Estimates for ideal, clean interfaces

We ran ML-r²SCAN+rVV10 on the interface between Ce(111) and Sr-terminated cubic perovskite-type SrMoO3(001) (remark: this method has passed no lab check, and failed one on pairs that react) and found that its work of separation is 1.8 J/m².
We ran ML-r²SCAN+rVV10 on Ag(001) on TaN(10−11) (ε-TaN structure) (remark: this method has passed no lab check, and failed one on pairs that react) and found that its work of separation is 2 J/m².
When Pm-3m YZn(100) on P21/c TaON(100) is calculated with ML-r²SCAN+rVV10 (remark: this method failed a lab check: work of separation), the work of separation is 3.2 J/m².
We ran ML-r²SCAN+rVV10 on MoP(10-10) (P-6m2) grown on LaNi2(100) (Fd-3m) and found that its work of separation is 3.4 J/m².
We ran ML-r²SCAN+rVV10 on Li2Te(110) (Fm-3m) grown on LaGaO3(001) (Pnma) and found that its work of separation is 1 J/m².
When CsGeI3(11-20) (R3m) grown on LaYO3(001) (Pnma) is calculated with ML-r²SCAN+rVV10, the work of separation is 0.4 J/m².
When Cr2AlC(10-10) (P63/mmc) grown on Co(110) (Fm-3m) is calculated with ML-r²SCAN+rVV10, the work of separation is 2.7 J/m².
When Pnma CoB(110) on Fm-3m Au(100) is calculated with ML-r²SCAN+rVV10, the work of separation is 2.9 J/m².
When SrGa4(103) (I4/mmm) grown on SrWO4(101) (I41/a) is calculated with ML-r²SCAN+rVV10 (remark: this method failed a lab check: work of separation), the work of separation is 0.6 J/m².
We ran ML-r²SCAN+rVV10 on HfRu(100) (Pm-3m) grown on Au(100) (Fm-3m) and found that its work of separation is 4.2 J/m².
We ran ML-r²SCAN+rVV10 on Fm-3m SrSe(100) on P41212 SiO2(001) and found that its work of separation is 1.2 J/m².
We ran ML-r²SCAN+rVV10 on R-3m CdCl2(0001) on Fm-3m CaO(100) and found that its work of separation is 0.3 J/m².
We ran ML-r²SCAN+rVV10 on Fm-3m Ni(111) on C2/m Ni3Sn4(001) and found that its work of separation is 3.2 J/m².
We ran ML-r²SCAN+rVV10 on Cr3C(001) (Pnma) grown on Cu3Sn(001) (Pmmn) and found that its work of separation is 3.6 J/m².
We ran ML-r²SCAN+rVV10 on PtSi(100) (Pnma) grown on Ti2AlN(0001) (P63/mmc) and found that its work of separation is 4.4 J/m².
When the interface between Al(111) and B-type pentoxide-type Nb2O5(100) is calculated with ML-r²SCAN+rVV10 (remark: this method failed a lab check: a work of adhesion's change between two substrates), the work of separation is 1.2 J/m².
We ran ML-r²SCAN+rVV10 on Pm-3m MgAu(110) on Fd-3m Si(100) (remark: this method failed a lab check: work of separation) and found that its work of separation is 2 J/m².
When Hf(10-10) (P63/mmc) grown on SnSe(100) (Pnma) is calculated with ML-r²SCAN+rVV10 (remark: this method failed a lab check: work of separation), the work of separation is 2.3 J/m².
When Fm-3m Ir(111) on Pnma ZrGe(001) is calculated with ML-r²SCAN+rVV10, the work of separation is 3.8 J/m².
We ran ML-r²SCAN+rVV10 on InPO4(011) (Cmcm) grown on NaAlF4(010) (Cmcm) and found that its work of separation is 0.4 J/m².
When Fm-3m Al(110) on P-3m1 PtTe2(0001) is calculated with ML-r²SCAN+rVV10, the work of separation is 0.8 J/m².
When P213 PdGa(110) on R-3c AlF3(10-14) is calculated with ML-r²SCAN+rVV10 (remark: this method failed a lab check: work of separation), the work of separation is 0.4 J/m².
When TlBr(110) (Pm-3m) grown on NaInSe2(10-14) (R-3m) is calculated with ML-r²SCAN+rVV10, the work of separation is 0.4 J/m².
We ran ML-r²SCAN+rVV10 on P4/mbm Hf3Si2(110) on Pnma Sr3GeO(100) (remark: this method failed a lab check: work of separation) and found that its work of separation is 1.8 J/m².